FeNbO3 (C2/m), interstitial H by ML-hybrid DFT (HSE06) (remark: further charges may be stable) => (0/+) CTL above the VBM 1.05 eV
Zr₃SiO₈ (I4̄2m, tetragonal), V_Zr by ML-hybrid DFT (HSE06) (remark: further charges may be stable) => (0/+) CTL above the VBM 1.47 eV
Ag2ZnGeSe4 (I-4), Sb on Ge's site by ML-hybrid DFT (HSE06) (remark: further charges may be stable) => (0/+) CTL above the VBM 0.94 eV
TeO2 (P212121), interstitial Al by ML-r²SCAN with HSE06 band edges (remark: further charges may be stable) => (0/+) CTL above the VBM 3.13 eV
CoIn₂O₄ (Fd3̄m, cubic), Coᵢ by ML-hybrid DFT (HSE06) (remark: further charges may be stable) => (0/+) CTL above the VBM 2.52 eV
ordered WSe₀.₅S₁.₅ (Pm, monoclinic), Hf_W by ML-r²SCAN+rVV10 with HSE06 band edges (remark: further charges may be stable) => (0/+) CTL above the VBM 0.01 eV
BiVO₄ (I4₁/a, tetragonal), Hᵢ by ML-hybrid DFT (HSE06) (remark: further charges may be stable) => (0/+) CTL above the VBM 2.02 eV
HfSiO₄ (I4₁/amd, tetragonal), Hfᵢ by ML-hybrid DFT (HSE06) (remark: further charges may be stable) => (0/+) CTL above the VBM 5.56 eV
ThZr₂N₄ (Pnma, orthorhombic), Thᵢ by ML-r²SCAN with HSE06 band edges (remark: further charges may be stable) => (0/+) CTL above the VBM 1.31 eV
Ga₂Si₂O₇ (P2₁/c, monoclinic), Sn_Ga by ML-r²SCAN with HSE06 band edges (remark: further charges may be stable) => (0/+) CTL above the VBM 4.50 eV
CaTe₂O₅ (P2₁/c, monoclinic), La_Ca by ML-r²SCAN with HSE06 band edges (remark: further charges may be stable) => (0/+) CTL above the VBM 3.49 eV
SeS₂ (R3̄m, rhombohedral), Seᵢ by ML-hybrid DFT (HSE06) (remark: further charges may be stable) => (0/+) CTL above the VBM 0.82 eV
ordered ZnTe₀.₇₅Se₀.₂₅ (P4̄3m, cubic), Se_Zn by ML-DD-RSH-CAM (remark: further charges may be stable) => (0/+) CTL above the VBM 0.40 eV
InTaF₆ (P2/c, monoclinic), Taᵢ by ML-r²SCAN with HSE06 band edges (remark: further charges may be stable) => (0/+) CTL above the VBM 3.02 eV
Ga₁₁O₁₅N (P1, triclinic), Oᵢ by ML-r²SCAN with HSE06 band edges (remark: further charges may be stable) => (0/+) CTL above the VBM 1.13 eV
ordered Mg₀.₂₅Zn₀.₇₅Se (P4̄3m, cubic), Al_Mg by ML-r²SCAN with HSE06 band edges (remark: further charges may be stable) => (0/+) CTL above the VBM 2.63 eV